At the ML-r2SCAN meta-GGA level, Nb3SbV6O24 [P2_1] shows a compressional wave velocity of 4.66 km/s.
At the ML-r2SCAN meta-GGA level, In2Ag10Sr [Fmmm] shows a cohesion energy calculated with SO coupling of 2.85 eV per atom.
According to ML-r2SCAN meta-GGA, Li4Ga3Ge3O12BH4 [P-43n] has a phonon free energy at 200 K of 95.4 meV atom⁻¹.
At the ML-r²SCAN+rVV10 shifted to the HSE06 gap level, C13H13N3S6 [P-1] shows a photovoltaic efficiency limit of a 0.5 μm film from direct optical transitions of 13.6 %.
At the ML-DFT-LDA level, Sc7Si6C3 [I422] shows a ρ_calc of 3.57 g cm⁻³.
According to ML-r2SCAN meta-GGA, Sr3Y2Ga8Sn4Pt4 [Amm2] has a ρ_calc of 8.02 g cm⁻³.
According to ML-r²SCAN + spin-orbit coupling, Ge3PSe3N2 [P2_1/c] has a band gap E_g including spin-orbit coupling (r2SCAN) of 1.29 eV.
At the ML-r2SCAN meta-GGA level, ordered Sr0.5Ba0.5LaS2 [P2/m] shows a Debye temperature T_D of 308 K.
At the ML-r2SCAN meta-GGA level, Nb3FeB7 [Cmcm] shows a −ε′/ε″ (633 nm) of 0.20.
At the ML-r2SCAN meta-GGA level, Pt6ScAl [P4/mmm] shows a hyperbolic bandwidth of 0.000 eV.
At the ML-r2SCAN meta-GGA level, Zn3NiEu2 [Pmm2] shows a spectral reflectance R(λ) at 633 nm of 64.9 %.
According to ML-r2SCAN meta-GGA, RbTi3Bi4Sb [P3m1] has a volume of 30.7 Å^3/atom.